Estimates, from a fitted model

# ML-estimated a lattice parameter [nm]; ML-estimated Young's modulus [GPa]; ML-estimated total thermal conductivity [W/m·K]
CaGeCl₆ [R3̄, #148] 0.730 21.7 1.33
Ba₄GdCu₃O₉ [Pm3̄n, #223] 0.5109 135 2.13
LuFe₂ClO₄ [P4/mmm, #123] 0.3817 114 5.1
Ca₈Si₃N₅ [I4/mmm, #139] 0.4764 112 10.3
Rh₂NiGe [I4/mmm, #139] 0.4468 188 16.8
Cr₃Fe₃Ni₃Au [Fm3̄m, #225] 0.4143 175 16.8
LiNiAs [P4/nmm, #129] 0.3973 74 12.0
Rb₂LiCoF₆ [Fm3̄m, #225] 0.685 56 1.63
Tl1.45Cu3.55Ba2Ca3O11 [P4/mmm] 0.3808 144 2.33
Mn₂Ag₁₀Sb₄S₁₃ [I4̄3m, #217] 1.016 30.6 0.309
HfVMoTiZrO₅ [Fm3̄m, #225] 0.5908 231 3.46
Ti₂Fe [Fd3̄m, #227] 0.677 124 18.7
MgFe₈O₁₃ [Fd3̄m, #227] 0.835 182 7.2
K₂Na₄Ni₂O₅ [P4₂/mnm, #136] 0.680 48.1 1.75
NiFe₁.₄Ga₀.₆O₄ [Fd3̄m, #227] 0.822 191 7.3
AlP₅Ir [P4/mmm, #123] 0.6059 213 12.4
Nb₄.₇₅Co₈.₂₅ [R3̄m, #166] 0.5710 270 14.2
BiFe₀.₉Sc₀.₁O₃ [R3c, #161] 0.5808 110 2.94
LaO₁₃ [Fm3̄c, #226] 0.989 28.1 1.56
Ti₀.₉₄V₀.₀₆ [Im3̄m, #229] 0.4410 80 13.1
SmHgSn [P6̄2m, #189] 0.5421 88 2.98
Gd₃Co₂₉Si₄Te₁₀ [P4/nmm, #129] 0.745 138 4.56
Pr₂ZnGe₂ [P4/mbm, #127] 0.685 118 8.6
AgRhSn₅ [P4/mmm, #123] 0.5066 81 20.9
CsMgI₃ [P6₃cm, #185] 0.918 14.5 0.450
Co0.03Ni0.97 [Fm-3m] 0.4211 222 141
AuAg(CN)₂ [P3̄1c, #163] 0.5530 32.1 2.08
Mn₀.₈Fe₀.₂Cl₂ [R3̄m, #166] 0.4389 32.2 1.93
TmSbMnO [P4/nmm, #129] 0.4051 84 3.12
NdBi2IS4 [P4/mmm] 0.4223 53 0.61
CdHgF₄ [P4/mmm, #123] 0.4738 59 1.63
BiI₀.₄₁Br₀.₅₉O [P4/nmm, #129] 0.3994 54 0.86